In place of calculations or measurements, all entries below give a machine-learned model's estimate of what the named method would yield. Some random noise has been added.

Question: For substitutional C on the Si site at the boundary between Si(111) and a film of ZrPt3 (relaxed from COD 1522858) (remark: an idealized interface), what is the best-site segregation energy in surrogate r2SCAN? Answer: -0.3 eV.
The surrogate r2SCAN segregation energy per dopant atom for the amorphous Ga2O3/Si3Ge(001) interface with P on the Si sublattice (remark: an idealized interface; a learned potential made the glass) is -0.9 eV.
Surrogate r2SCAN segregation energy (minimum dopant energy over interface sites minus its energy within the semiconductor) for substitutional Be at an interface site in the YPt2/Si(110) stack (remark: an idealized interface): -2.21 eV.
[surrogate r2SCAN] The bulk-to-interface segregation energy for an extra Hf atom between lattice sites at the plane of contact between Al and Si(001) (remark: an idealized interface) is about -2.5 eV.
In surrogate r2SCAN, the dopant segregation energy (best interface site relative to the semiconductor interior, negative if the interface is preferred) associated with P on a host lattice site at an interface site in the VSi2 (CrSi2 type)/Ge(110) stack (remark: an idealized interface) is -1.7 eV.
Q: What is the surrogate r2SCAN minimum segregation energy (interface minus semiconductor interior, at the most favourable site) for the amorphous Ca0.8Ge0.2O1.2/SiGe(001) heterointerface hosting Se at a site normally held by Si (remark: an idealized interface; a learned potential made the glass)? A: -0.79 eV.
